Estimates, from a fitted model

For each compound: ML-estimated melting temperature [K]; ML-estimated formation enthalpy [eV/atom]; ML-estimated microhardness [GPa]; ML-estimated average volume per atom [Å³ per atom]; ML-estimated Debye temperature θ_D [kelvins]
ReRb2I6, 834 -0.83 0.79 40.3 102
V0.38Nb1.62SC, 2275 -0.91 7.7 13.37 487
Ca3Sb2Cl16, 594 -1.63 0.89 29.6 172
Pb3PtS5, 1071 -0.42 1.21 23.7 178
AsO12, 284 -0.03 1.51 15.71 228
SrLi2, 547 -0.02 0.327 33.1 197
CsMnH5, 610 -0.12 1.58 15.42 228
SrRe2O8, 966 -2.04 3.05 16.29 226
Li0.56K0.44Se2P, 701 -0.65 1.27 25.4 185
SnCl4, 290 -1.07 0.56 31.7 135
BaGa2SiSe6, 1228 -1.09 4.18 26.1 220
CSF7, 166 -1.63 0.95 14.29 162
Re2CdO8, 877 -1.58 2.85 17.30 194
GdB2, 2340 -0.66 11.6 12.44 559
CrCl5, 333 -0.78 0.87 26.0 162
Hf2Cl2O3, 1741 -3.24 5.0 16.95 276
HgCl2O6, 385 -0.18 1.11 15.77 170
Lu3LaI3Cl9, 1033 -2.31 1.21 33.0 150
CsInV2Se6, 1121 -0.88 2.10 28.0 151
K9B2Sb5, 854 -0.39 1.20 36.8 157
Ni3Cr, 1582 0.00 1.97 11.18 476
Cs4Pb9, 724 -0.27 0.64 43.3 92.3
Cs2ReP2S6, 975 -0.86 1.50 28.3 164
Sc2Cs, 943 0.06 0.93 41.6 148
Ag4TeO5, 1056 -0.56 2.65 13.64 237
KSrH3, 1029 -0.48 1.29 19.03 331
HoS0.99O0.01, 2554 -2.27 4.59 20.2 264
Rb3Na5NbGaO8, 1175 -2.09 2.89 16.05 329
YbIn2, 1262 -0.50 1.91 26.4 209
Mo3Tl2Eu4O14, 1525 -2.59 5.6 15.23 296
CuHf2Si3, 1873 -0.65 9.3 15.74 435